Estimates, from a fitted model

Columns: ML-estimated band gap [eV]; ML-estimated energy of formation [eV atom⁻¹]; ML-estimated Debye characteristic temperature [K]; ML-estimated highest phonon frequency [cm-1]
Tm0.45Sc0.55VO4 (I41/amd, no. 141) | 3.51 -3.13 470 930
Rb0.6Tl1.4TeI6 | 1.48 -0.49 100 160
In2O16P4Sr3 | 4.35 -2.81 420 1200
Sr0.62Pb0.38S | 2.10 -1.69 250 240
AsBa2GaO5 | 4.08 -2.52 320 810
FeSb0.69As0.31S | 0.25 -0.41 500 430
F-43m Zn0.76Mg0.24Se | 2.95 -1.00 270 290
Dy2GeLi2S6 | 2.99 -1.66 300 440
ZrHg3S2I6 | 1.92 -0.65 110 330
Na2PdS2 | 1.45 -0.97 270 340
Li2Nb4O19Se4 | 3.61 -2.00 370 960
Sr2ZnSe0.3O1.7Cl2 (I4/mmm, no. 139) | 3.40 -2.61 300 510
KPrSnO3 | 2.85 -2.45 260 600
Ti0.96V0.04O2 | 3.14 -3.24 720 820
Ag2GeSSe3Zn | 1.83 -0.41 210 360
Ce2GaTe6Tl | 0.62 -1.06 160 200